amorphous Sb55Si18Te27 by ML-r2SCAN+rVV10 (remark: a learned potential made the glass) -> density (d) 5.48 g cm⁻³
amorphous Ga16Ag5Nb79 by ML-r2SCAN+rVV10 (remark: a learned potential made the glass) -> density (d) 8.16 g cm⁻³
amorphous Hf53Bi41Zr6 oxynitride with 48% N by ML-r2SCAN+rVV10 (remark: a learned potential made the glass) -> density (d) 9.14 g cm⁻³
amorphous 41La2O3–50.7TeO2–8.2Al2O3 (mol%) by ML-r2SCAN+rVV10 (remark: a learned potential made the glass) -> density (d) 5.69 g cm⁻³